None of the values below was calculated or measured; each is a machine-learned estimate of what the named method would yield. Some random noise has been added.

For the W(110)/Ti2N(111) interface after the addition of boron at a dose of 1.4e15 cm^-2 (remark: this method has passed no lab check, and failed one on pairs that react), the impurity-modified work of separation expected from ML-predicted r2SCAN+rVV10 is 3.7 J m-2.
Within ML-predicted DFT-HSE06, the association energy for neutral pair from neutral constituents (isolated defects minus complex) for substitutional Ga on the Ge site neighboring interstitial Al (Ga_Ge–Al_i) in zinc-blende SiGe (an ordered alloy) comes to 1.5 eV.
For Hf incorporated on the Si sublattice adjacent to a W interstitial defect in 3C-SiC, the binding energy for neutral defects (energy cost of separating the pair) at the ML-predicted DFT-HSE06 level of theory is about 0.5 eV.
The value we adopt for the ML-predicted DFT-HSE06 binding energy (energy released when two neutral defects form a neutral pair) of nitrogen occupying one S site immediately neighbouring the Te_S substitutional defect in monolayer WS2 is about 1.1 eV.
As for the (Mo_i–Te_Se) defect complex in zinc-blende ZnSe, the Eb (isolated defects minus complex) for neutral defects with ML-predicted DFT-HSE06 comes out at about 0.3 eV.
Note that the ML-predicted r2SCAN+rVV10 film-substrate work of separation (including relaxation, with the impurity remaining on the surface where it is more stable) for Pt(111)/ZnO(10-10) with hydrogen at a coverage of 0.13 ML between film and substrate (remark: this method failed a lab check: a work of adhesion's change between two substrates) is about 1.76 J m-2.
The ML-predicted DFT-r2SCAN prediction for the relaxed work of separation (cost per unit area of detaching the film, with the impurity on the more favourable face) of Ir(111) in contact with tetragonal zirconia-structured HfO2(101) across an interface containing hydrogen impurities at 8.9e14 cm⁻² (remark: not checked against measurements) is 0.4 J m-2.
Turning to the Sr (fcc)/Si(110) heterointerface hosting the zirconium interstitial (remark: an idealized interface), the ML-predicted DFT-r2SCAN interface segregation energy amounts to -2.3 eV.
ML-predicted DFT-r2SCAN | zinc on the Ge sublattice at the junction of NiSi (MnP type) and Ge(001) (remark: an idealized interface) | bulk-to-interface segregation energy | about -1.1 eV
For the Au(111)/Mo-terminated MoB2(0001) stack with 3/4 ML of aluminum between the layers (remark: this method has passed no lab check, and failed one on pairs that react), the relaxed adhesion energy (work per area to split the interface, minimized over which surface keeps the impurity) expected from ML-predicted r2SCAN+rVV10 is 3.9 J m-2.
Question: For Mo on In's site next to Y on In's site in CuAu-I ordered InGaAs2 (P-4m2, an ordered alloy), what is the pairing energy (neutral defects, positive = bound) in ML-predicted DFT-HSE06? Answer: 0.40 eV.
According to ML-predicted DFT-HSE06, the complex binding energy (neutral pair from neutral constituents, isolated defects minus complex) for the (Cr_{Si}–C_{i}) defect complex in zinc blende Si0.5Ge0.5 (#216, compositionally ordered alloy) equals 2.0 eV.
When the Ge_Si substitutional defect at the interface of Ta5Si3 on Si(111) (remark: an idealized interface) is treated with ML-predicted DFT-r2SCAN, the segregation energy is 0.3 eV.
